Surrogate-model predictions

With ML-r2SCAN+rVV10, we obtain for TiAl (101) grown on CoSi (110) an ideal work of separation of 3.25 J/m². With ML-r2SCAN+rVV10, we obtain for Er2O2Se (0001) grown on InBO3 (10-14) an ideal work of separation of 1.32 J/m². Calculations on Mg (0001) grown on Cu3VS4 (110) with ML-r2SCAN+rVV10 (remark: this method failed a lab check: work of separation) yield an ideal work of separation of 1.01 J/m². With ML-r2SCAN+rVV10, we obtain for R-3c LaCuO3(10-14) on Cmcm TaB(001) an ideal work of separation of 4.51 J/m². Calculations on Rb2TeCl6 (111) grown on Li2S (111) with ML-r2SCAN+rVV10 yield an ideal work of separation of 0.34 J/m². Calculations on K (110)/polar orthorhombic hafnia-structured ZrO2 (210) with ML-r2SCAN+rVV10 (remark: this method failed a lab check: a work of adhesion's change between two substrates) yield an ideal work of separation of 0.77 J/m². With ML-r2SCAN+rVV10, we obtain for Ta2N (10-10) grown on TeO3 (01-12) (remark: this method failed a lab check: work of separation) an ideal work of separation of 7.59 J/m². Calculations on Pmmn CuTe(001) on P63/mmc SrAgP(0001) with ML-r2SCAN+rVV10 (remark: this method failed a lab check: work of separation) yield an ideal work of separation of 0.85 J/m². Calculations on YCuS2 (100) grown on WS2 (0001) with ML-r2SCAN+rVV10 yield an ideal work of separation of 0.24 J/m². With ML-r2SCAN+rVV10, we obtain for SrRuO3 (010) grown on ErMg (110) an ideal work of separation of 4.82 J/m². With ML-r2SCAN+rVV10, we obtain for P63/mmc Ti2AlN(0001) on P-31m Ta2N(0001) an ideal work of separation of 6.35 J/m². Calculations on CuSe2 (010) grown on TaN (10-10) (P-62m) with ML-r2SCAN+rVV10 yield an ideal work of separation of 2.65 J/m². With ML-r2SCAN+rVV10, we obtain for SrNb4O6 (001) grown on hexagonal CdS (10-10) (remark: this method failed a lab check: work of separation) an ideal work of separation of 1.03 J/m². With ML-r2SCAN+rVV10, we obtain for I41/amd Sn(101) on P63/mmc WSe2(0001) (remark: this method failed a lab check: work of separation) an ideal work of separation of 0.38 J/m². With ML-r2SCAN+rVV10, we obtain for Pm-3m ThRh3(100) on Im-3m Nb(111) an ideal work of separation of 5.63 J/m². With ML-r2SCAN+rVV10, we obtain for Lu (10-10) grown on NaMgF3 (010) (remark: this method failed a lab check: work of separation) an ideal work of separation of 0.96 J/m².